Crystal, Space group, System, Method, Remark, Result
Ba3Mn deposited on Al2O3, -, -, ML-DFT-r2SCAN, a learned potential made the glass; this method failed a lab check, WF_eff 3.27 eV
MgRh2S4, Fd-3m, -, ML-DFT-r2SCAN, -, "average lattice thermal conductivity κL at room temperature without isotope scattering (Boltzmann transport equation, r2SCAN) 23.9 W m⁻¹ K⁻¹"
SrTi15C12O6, P-31m, (0001) surface, ML-DFT-r2SCAN, -, surface energy γ 0.84 J m⁻²
Sn2O(CN2), Pccn, "(001) surface, from the bulk band edges", ML-DFT-r2SCAN, -, ionization potential 4.99 eV
Ag(100)/1L GeS junction, -, -, ML-r2SCAN+rVV10 with HSE06 band edges, this method failed a lab check, barrier height ΦBn 0.78 eV
Hf3N, P6322, -, ML-DFT-r2SCAN, -, ΔHf -1.02 eV/atom
Ti3Ga(111) slab, Fm-3m, -, ML-DFT-r2SCAN, -, surface energy γ 2.05 J m⁻²
Fe6TiLa5(100) slab, Cmmm, -, ML-DFT-r2SCAN, -, vacuum work function 2.57 eV